A fitted model's guesses for known or invented materials (not simulated directly)

Q: What does ML-r²SCAN+rVV10 give for monolayer PtS2 on NbC(100)?
A: The unrelaxed work of separation is 1.1 J/m².

Task: estimate the ML-r²SCAN with HSE06's shift result for amorphous TeO₂-HfO₂-Al₂O₃ (molar ratio 48.3:36.8:14.9) (remark: a learned potential made the glass; this method failed a lab check).
Answer: estimated Tauc gap 4.0 eV

Q: What does ML-r²SCAN give for Li₂Cu₃Be (P6₃/mmc)?
A: The bulk modulus is 82 GPa.

Q: What does ML-HSE06 + SOC give for the AlAs₁₋ₓSbₓ (x = 0.9375)–InₓGa₁₋ₓSb (x = 0.25) heterointerface grown on In₀.₁₂₅Al₀.₈₇₅Sb(001) (remark: this method failed a lab check)?
A: The electron barrier from the first layer into the second is -0.7 eV.